cubic Fe (iron) (space group #229), (110) slab by ML-RPBE → DFT-RPBE adsorption energy E_ads of N -0.90 eV
(130) orthorhombic Si2Y3Zn3 surface (space group #63) by an ML model of the study of adsorption in HSE06+D4 (starting from r2SCAN's structures) → HSE06+D4 adsorption energy of hydrogen -0.97 eV
(001) orthorhombic CoCu2Se3 surface (space group #59) by ML-DFT-r2SCAN → r²SCAN adsorption energy of H 0.14 eV
(130) orthorhombic PoSe2Y2 surface (space group #71) by ML-RPBE → DFT-RPBE adsorption energy E_ads of H 1.02 eV
(311) cubic CaO4Y2 surface (space group #227) by ML-RPBE → DFT-RPBE adsorption energy E_ads of H -0.27 eV
(111) tetragonal Fe3V5 surface (space group #123) by ML-DFT-r2SCAN → r²SCAN adsorption energy of Cl -2.54 eV
(011) orthorhombic Co5Mn4Zn surface (space group #47) by ML-RPBE → DFT-RPBE adsorption energy E_ads of H -0.61 eV
(111) orthorhombic Dy4IrNi3 surface (space group #25) by an ML model of the study of adsorption in HSE06 (starting from r2SCAN's structures) → HSE06-calculated hydrogen adsorption energy ΔE_H -0.90 eV